Machine-learning estimates for real and hypothetical materials.

| formula | symmetry | system | method | remark | result |
|---|---|---|---|---|---|
| NbSc | Amm2, #38 | - | ML-r2SCAN | - | ρ(300 K) 94 uOhm cm |
| amorphous Te<sub>25.1</sub>P<sub>5.4</sub>Mg<sub>3</sub>O<sub>66.6</sub> | - | - | ML-r2SCAN+rVV10 | a learned potential made the glass | ΔE<sub>form</sub> -1.43 eV atom⁻¹ |
| Fe<sub>3</sub>YGe<sub>2</sub> | P6/mmm, #191 | - | ML-r2SCAN, quasi-harmonic to first order | - | r²SCAN orientation-averaged coefficient of linear thermal expansion at 300 K 11.3 10⁻⁶/K |
| FeNi<sub>7</sub>O<sub>8</sub> | I4/mmm, #139 | - | ML-r2SCAN+U | without LO-TO splitting | maximum zone-center phonon frequency (no LO-TO splitting) 545 cm-1 |
| LaAuOS | P21 | - | ML-PBEsol | - | estimated electronic band gap 1.87 eV |
| Ca<sub>4</sub>Li<sub>2</sub>Si<sub>4</sub>O<sub>13</sub> | P-1, #2 | - | ML-r2SCAN | - | modulus of elasticity in shear 46.8 GPa |
| In<sub>2</sub>PaLiK<sub>3</sub>Cl<sub>10</sub> | P-31c, #163 | - | ML-r2SCAN+rVV10 | - | ΔH<sub>f</sub> -1.94 eV atom⁻¹ |
| Al3CuAu2 | P42/n | - | ML-r2SCAN | - | ΔH<sub>f</sub> -0.30 eV atom⁻¹ |
| Ag<sub>3</sub>Nb<sub>2</sub>TaGe<sub>2</sub>S<sub>11</sub>O<sub>2</sub> | P-1, #2 | - | ML-r2SCAN | - | bulk modulus B 25.4 GPa |
| NbAl<sub>3</sub> on top of H-terminated diamond(110) | - | - | ML-r2SCAN with HSE06 band edges | this method failed a lab check | Schottky barrier Φ<sub>n</sub> 4.91 eV |
| MoSe<sub>2</sub> monolayer–YTe<sub>1.09</sub>N<sub>0.27</sub> interface | - | - | ML-r2SCAN with hybrid band edges | a learned potential made the glass; this method failed a lab check | conduction band step from MoSe<sub>2</sub> to Y<sub>1</sub>Te<sub>1.09</sub>N<sub>0.27</sub> 1.55 eV |
| Sn<sub>2</sub>ZnSrP<sub>4</sub> | I-4, #82 | Vac<sub>Sn</sub> defect | ML-r2SCAN with HSE06 band edges | further charges may be stable | E(0/1+) - E<sub>VBM</sub> 0.29 eV |
| Ni7Ga2O10 | P1 | - | ML-r2SCAN+U | - | ΔH<sub>f</sub> -1.46 eV atom⁻¹ |
| Si<sub>1−x</sub>Ge<sub>x</sub> (x = 0.34375)/Hg<sub>x</sub>Mg<sub>1−x</sub>S (x = 0.0625) heterojunction grown on Si(001) | - | - | ML-HSE06+SOC | this method failed a lab check | conduction band step from Si<sub>0.65625</sub>Ge<sub>0.34375</sub> to Hg<sub>0.0625</sub>Mg<sub>0.9375</sub>S 0.17 eV |
| AuLa<sub>3</sub>O<sub>6</sub>(0 1 0) | P2/m, #10 | - | ML-r2SCAN | - | specific surface energy 0.93 J/m² |
| Ba<sub>3</sub>YGa<sub>3</sub>O<sub>9</sub>(3-2-12) | R-3, #148 | - | ML-r2SCAN | - | ionisation energy 4.89 eV |
| Y<sub>2</sub>Ba<sub>2</sub>O<sub>5</sub> | C2/m, #12 | La<sub>Ba</sub> defect | ML-HSE06 | further charges may be stable | E(0/1+) - E<sub>VBM</sub> 4.37 eV |
| Al<sub>2</sub>AgSc<sub>3</sub>(0001) | P-3m1, #164 | - | ML-r2SCAN | - | specific surface energy 1.41 J/m² |
| hexagonal C(0001)/monoclinic BiVO<sub>4</sub>(010) stack | - | - | ML-r2SCAN+rVV10 | this method failed a lab check | work of separation per unit area 0.31 J/m² |
| AlTc<sub>2</sub>Mo | Fm-3m, #225 | - | ML-r2SCAN | - | modulus of elasticity in shear 111 GPa |
| YIr2 on InP(001) | - | - | ML-r2SCAN with HSE06 band edges | this method failed a lab check | Schottky barrier Φ<sub>n</sub> 0.14 eV |
| In0.5Al0.0625Ga0.4375As0.75P0.25/In0.875Al0.125As0.0625P0.9375 on GaAs(001) | - | - | ML-HSE06+SOC | this method failed a lab check | conduction band step from In<sub>0.5</sub>Al<sub>0.0625</sub>Ga<sub>0.4375</sub>As<sub>0.75</sub>P<sub>0.25</sub> to In<sub>0.875</sub>Al<sub>0.125</sub>As<sub>0.0625</sub>P<sub>0.9375</sub> 0.17 eV |
| SnAuMg<sub>4</sub> | Pnma, #62 | - | ML-r2SCAN | without LO-TO splitting | maximum zone-center phonon frequency (no LO-TO splitting) 270 cm-1 |
| ThInKCl<sub>6</sub> | P-6, #174 | - | ML-r2SCAN+rVV10 | - | electron band mass 14.6 m_e |
| Sc<sub>2</sub>ZnO<sub>4</sub> spinel | - | Mg<sub>Sc</sub> defect | ML-r2SCAN with HSE06 band edges | further charges may be stable | E(1−/0) - E<sub>VBM</sub> 0.81 eV |
| BaZnSb2O5 | P-1 | - | ML-r2SCANh | - | estimated electronic band gap 3.68 eV |
| amorphous GeSbTeSe (atomic ratio Ge:Sb:Te:Se = 34:25:20:21) | - | - | an ML model of a learned potential | - | mass density 5.34 g cm⁻³ |
| Si<sub>7</sub>Ca(3 1 0) | P-43m, #215 | - | ML-r2SCAN | - | specific surface energy 0.90 J/m² |
| LiAsF<sub>6</sub> (lithium hexafluoroarsenate(V)) | R-3, #148 | H<sub>F</sub> defect | ML-r2SCAN with HSE06 band edges | further charges may be stable | E(1−/0) - E<sub>VBM</sub> 6.09 eV |
| PtIn2 on 6H-SiC(0001) | - | - | ML-r2SCAN | - | specific interfacial energy 1.74 J/m² |
| amorphous Al0.7Ga0.3O1.5 on monolayer WSe2 | - | - | ML-r2SCAN with hybrid band edges | a learned potential made the glass; this method failed a lab check | conduction band step from WSe<sub>2</sub> to Al<sub>0.7</sub>Ga<sub>0.3</sub>O<sub>1.5</sub> 0.51 eV |
| KZnB5O9 | P21/c | - | ML-r2SCAN | - | electron band mass 0.65 m_e |